ML-r2SCAN+rVV10 predicts that InO3 (P4/nmm) has an optical reflectivity R at 450 nm of 10.5 %.

ML-r2SCAN meta-GGA predicts that Ge1 Ir10 Mg1 Ti3 (P3̄1m) has an optical reflectivity R at 450 nm of 61.3 %.

ML-r2SCAN meta-GGA gives Al1 Fe1 Si2 Y1 (Cm) an optical reflectivity R at 450 nm of 48.4 %.

ML-r2SCAN meta-GGA predicts that Al1 Mn10 Ni1 Ta12 Ti2 (P4/mmm) has an optical reflectivity R at 450 nm of 57.6 %.

ML-r2SCAN meta-GGA gives B1 Ni3 Pd1 Sr1 (P6/mmm) an optical reflectivity R at 450 nm of 50.8 %.

ML-r2SCAN meta-GGA predicts that Sc3LiAl3Ge2 (P-62m) has an optical reflectivity R at 450 nm of 52.0 %.

ML-r2SCAN meta-GGA gives Ba2Au2Sn (Immm) an optical reflectivity R at 450 nm of 45.3 %.

ML-r2SCAN meta-GGA predicts that Cu3 In2 La1 Mn3 Y1 (I4̄) has an optical reflectivity R at 450 nm of 48.6 %.

ML-r2SCAN meta-GGA predicts that Pt2ZrIn (Pmmn) has an optical reflectivity R at 450 nm of 45.4 %.

ML-r2SCAN meta-GGA gives Au1 Ga2 Ir1 Sr2 (Ibam) an optical reflectivity R at 450 nm of 42.8 %.

ML-r2SCAN meta-GGA gives Ho1 Ni3 P2 Pd1 Pt6 (Cc) an optical reflectivity R at 450 nm of 52.4 %.

ML-r2SCAN meta-GGA predicts that Al2 Pt3 Zn1 (P4/mmm) has an optical reflectivity R at 450 nm of 44.6 %.